La$_{5}$Sn$_{2}$O$_{12}$ (C2/m) was studied in ML-r2SCAN, where its plasma frequency along the direction where it is lowest equals 0.43 eV.